{"compound": "Cl6FrInLi2", "space_group": "R3", "method": "ML-r2SCAN+rVV10", "distance to the next valence band [eV]": 0.002}
{"compound": "GeIr3Pr2", "space_group": "R-3m", "method": "ML-r²SCAN", "interband ε2 (2 eV)": 22.9}
{"compound": "Cd3Cr2O9", "space_group": "Pnma", "system": "neutral vacant Cd site, Cd-rich chemical potentials", "method": "ML-r²SCAN", "change of net moment [μB]": 0.00}
{"compound": "CsS2Y", "space_group": "R-3m", "method": "ML-r2SCAN+rVV10", "hole density of states mass [m_e]": 2.03}
{"compound": "BiCuMgO6", "space_group": "P-31c", "method": "ML-r2SCAN shifted to the HSE06 gap", "refractive index at 589 nm (across c)": 3.41}
{"compound": "Ga12PdY4", "space_group": "Im-3m", "method": "ML-r²SCAN", "estimated band gap with spin-orbit coupling [eV]": 0.00}
{"compound": "FeO6Se2Sr", "space_group": "C2/c", "method": "ML-r2SCAN+U shifted to the HSE06 gap", "birefringence at long wavelengths": 0.116}
{"compound": "Ag2Bi2O3", "space_group": "C2", "method": "ML-r2SCAN+rVV10", "mean interband ε2 from 800 to 2500 nm": 5.2}
{"compound": "PdScZn", "space_group": "P2/m", "method": "ML-r²SCAN", "permittivity at 633 nm (ε1)": -4.6}
{"compound": "BaCoF4", "space_group": "Cc", "method": "ML-r2SCAN+U", "distance to the next valence band of its spin [eV]": 0.005}
{"compound": "BaCuScTe2Se", "space_group": "Cmcm", "system": "Br on Se's site, in the growth that favours it most", "method": "ML-r2SCAN+rVV10 with HSE06 band edges", "remark": "further charges may be stable", "formation energy with Fermi level at valence band top (charge -1) [eV]": 2.98}
{"compound": "BeCo4Sn6", "space_group": "I-42m", "method": "ML-r2SCAN+rVV10", "largest atomic moment [μB]": 0.48}
{"compound": "Ag2MgF4", "space_group": "Pbam", "system": "at 300 K", "method": "ML-r2SCAN+U", "lattice thermal conductivity [W/(m K)]": 1.64}
{"compound": "Ga3ScSr2", "space_group": "Fmmm", "method": "ML-r²SCAN", "colour CIELAB (L*)": 73.8}
{"compound": "HfZn2/6H-SiC(000-1) Schottky junction", "method": "ML-r2SCAN with HSE06 band edges", "remark": "this method failed a lab check", "hole barrier [eV]": 1.63}
{"compound": "MnZn4", "space_group": "I4/mmm", "method": "ML-r2SCAN+rVV10", "size of the spin polarisation at Fermi level [%]": 2.5}
{"compound": "SrBi2Cl8", "space_group": "C2/m", "method": "ML-r2SCAN with spin–orbit coupling", "valence spin splitting coefficient α [eV Å]": 0.0000}
{"compound": "Ba2F8LaTl", "space_group": "I-4m2", "method": "ML-r²SCAN", "hole mass (along c) [m_e]": 4.4}
{"compound": "F4La", "space_group": "P21/m", "method": "ML-r²SCAN", "vibrational free energy (1000 K) [meV/atom]": -335}
{"compound": "Cr2Ni8O49Rh7Sr14", "space_group": "P-1", "method": "ML-r2SCAN+U", "vibrational free energy (50 K) [meV/atom]": 59.5}
{"compound": "Ca4GeHfO8", "space_group": "P21/m", "method": "ML-r²SCAN", "total infrared intensity [km/mol]": 10783}
{"compound": "BaGaInTe4", "space_group": "P4/nbm", "system": "300 K", "method": "ML-r2SCAN+rVV10", "lattice thermal conductivity (c) [W/(m K)]": 2.25}
{"compound": "BClNaO4P", "space_group": "Cc", "method": "ML-r²SCAN", "gap slope with pressure [meV/GPa]": 102}
{"compound": "ordered RbSnBr2.25Cl0.75", "space_group": "Pm-3m", "method": "ML-r2SCAN+rVV10 and r2SCAN", "strongest infrared line [cm-1]": 72}
{"compound": "F6MoNa3", "space_group": "P21/c", "method": "ML-r2SCAN shifted to the HSE06 gap", "refractive index at long wavelengths": 1.459}
{"compound": "Au2Cu6Ge", "space_group": "P2/m", "method": "ML-r²SCAN", "log moment slope with log volume": 1.59}
{"compound": "LaMgIrNi2", "space_group": "I-4m2", "method": "ML-r²SCAN", "elastic constant (C11) [GPa]": 159}
{"compound": "InxGa1−xP (x = 0.125)/Si1−xGex (x = 0.53125) interface, coherently strained to (001)-oriented Ge", "method": "ML-HSE06 with spin–orbit coupling", "estimated first layer's gap [eV]": 1.50}
{"compound": "Lu2ZnO", "space_group": "Cmcm", "method": "ML-r2SCAN+rVV10", "Young's modulus [GPa]": 153}
{"compound": "Ca2Rh2Zn3", "space_group": "C2/m", "method": "ML-r²SCAN", "interband ε2 (0.75 eV)": 45.5}
{"compound": "GaGeW", "space_group": "Fdd2", "method": "ML-r2SCAN+rVV10", "volume [Å³ per atom]": 14.9}
{"compound": "O4SiV2", "space_group": "Fddd", "system": "300 K", "method": "ML-r2SCAN+rVV10", "frequency below which heat is carried (90%) [cm-1]": 217}